Note: every value here is a machine-learned estimate of the named method's result; none was calculated or measured. Some random noise has been added.

Method: ML-DFT (r2SCAN); property: bulk-to-interface segregation energy; structure: the Cu_i defect at the Pd (fcc)/SiGe(001) interface (remark: an idealized interface); value: about -1.9 eV.
Here the interface segregation energy for a substitutional boron atom where amorphous Mg0.8Al0.2O1.1 meets Si(001) (remark: an idealized interface; a learned potential made the glass) is given by ML-DFT (r2SCAN) as -0.7 eV.
For the bulk-to-interface transfer energy (dopant energy at the best interface site minus that in the semiconductor) for the Pt_i defect at the interface of Er5Si3 (Mn5Si3 type) on SiGe(001) (remark: an idealized interface), the ML-DFT (r2SCAN) value is -3.5 eV.
ML-DFT (r2SCAN) | boron on a host lattice site at the interface of SiGe(001) with an overlayer of NbSi2 (remark: an idealized interface) | interface segregation energy (referenced to the dopant inside the semiconductor, negative if the best interface site attracts it) | -0.7 eV
For the La/Ge(110) heterointerface hosting one copper atom in an interstitial position (remark: an idealized interface), the ML-DFT (r2SCAN) interface segregation energy (referenced to the dopant inside the semiconductor, negative if the best interface site attracts it) is about -2.76 eV.
The dopant segregation energy (positive if the dopant prefers the semiconductor interior to every interface site) for the N_Si substitutional defect at the interface of Si(110) with an overlayer of Sb (remark: an idealized interface), according to ML-DFT (r2SCAN), is -1.5 eV.
In the ML-DFT (r2SCAN) description of a single vanadium interstitial at the plane of contact between CoSi and Si(111) (remark: an idealized interface), the segregation energy per dopant atom is about -1.8 eV.
With ML-DFT (r2SCAN), the dopant segregation energy for amorphous Al0.6Nd0.4O1.5 on Si(001) with substitutional sulfur at the interface (remark: an idealized interface; a learned potential made the glass) is -0.9 eV.
In this work, the bulk-to-interface segregation energy for the TaGe2 (CrSi2 type)/Ge(110) heterointerface hosting silicon on a host lattice site (remark: an idealized interface) at the ML-DFT (r2SCAN) level is -0.3 eV.
Our ML-DFT (r2SCAN) estimate of the segregation energy (minimum dopant energy over interface sites minus its energy within the semiconductor) for an extra nitrogen atom between lattice sites at the interface that Si(110) forms with RuO2 (remark: an idealized interface) is -2.3 eV.
